Ir₂CuV₄As (P-6m2) by ML-r2SCAN => Poisson ratio 0.313
RbVO₈As₂ (P2₁/c) by ML-r2SCAN => Poisson ratio 0.246
Zn₂Tm (C2/c) by ML-r2SCAN => Poisson ratio 0.246
Sr₃Zr₃Si₂Sn (Pm) by ML-r2SCAN => Poisson ratio 0.245